{"compound": "Y2Co4SiGeP2", "space_group": "I4mm", "method": "ML-r²SCAN", "remark": "without LO-TO splitting", "highest optical phonon frequency at Γ [cm-1]": 431}
{"compound": "cubic YCo", "space_group": "Pm-3m", "system": "neutral cobalt monovacancy, Co-rich", "method": "ML-r²SCAN", "defect formation energy [eV]": 0.6}
{"compound": "Cu3Au (111) deposited on MgSiN2 (010) (β-NaFeO2 type)", "method": "ML-r2SCAN+rVV10 with HSE06 band edges", "n-type barrier height [eV]": 3.1}
{"compound": "tetragonal Sc5Pt2Ge", "space_group": "I4/mcm", "method": "ML-r²SCAN", "ħω_p [eV]": 2.0}
{"compound": "orthorhombic MoGe2 (101)/tetragonal TiAlN2 (001) [rock salt (100)] interface", "method": "ML-r2SCAN+rVV10", "remark": "this method failed a lab check", "work of separation W_sep [J/m²]": 2.5}
{"compound": "(001) tetragonal Ag3AsS4 surface", "space_group": "I-42m", "method": "ML-RPBE", "ΔE_H (RPBE) [eV]": 0.6}
{"compound": "orthorhombic CuSbS2 (001)/hexagonal MoSe2 (0001) interface", "method": "ML-r2SCAN+rVV10", "remark": "this method failed a lab check", "work of separation W_sep [J/m²]": 0.3}
{"compound": "(11-20) trigonal IrPt3Sb4 surface", "space_group": "P-3m1", "method": "ML-r²SCAN", "specific surface energy [J/m²]": 0.8}
{"compound": "77HfO2-23PbO glass (mol%)", "method": "ML-r2SCAN with HSE06's shift", "remark": "a learned potential made the glass; this method failed a lab check", "estimated optical band gap (Tauc) [eV]": 3.9}
{"compound": "C15 PrPt2 (110)/tetragonal ZnGeP2 (101) interface", "method": "ML-r2SCAN+rVV10 with HSE06 band edges", "remark": "this method failed a lab check; 4f levels left out", "n-type barrier height [eV]": 1.1}
{"compound": "GaAs0.8125Sb0.1875/In0.5625Al0.4375P interface grown on AlAs(001)", "method": "ML-HSE06 with spin–orbit coupling", "remark": "this method failed a lab check", "ΔE_c (In0.5625Al0.4375P relative to GaAs0.8125Sb0.1875) [eV]": 0.2}
{"compound": "trigonal Sc2RuIr2", "space_group": "P-3m1", "method": "ML-r²SCAN", "ħω_p [eV]": 5.6}
{"compound": "43.5HfO2-38.8TiO2-17.6Nb2O5 glass (mol%)", "method": "ML-r²SCAN", "remark": "a learned potential made the glass", "ε_s": 23}
{"compound": "W3Ga on amorphous HfO2", "method": "ML-r²SCAN", "remark": "a learned potential made the glass; this method failed a lab check", "effective workfunction Φ_eff [eV]": 4.0}
{"compound": "orthorhombic Cs2Na2NbOF8", "space_group": "Pca2_1", "method": "ML-r²SCAN", "effective mass (holes) [mₑ]": 41}
{"compound": "IrHf on amorphous Al2O3", "method": "ML-r²SCAN", "remark": "a learned potential made the glass", "unrelaxed work of adhesion [J/m²]": 3.2}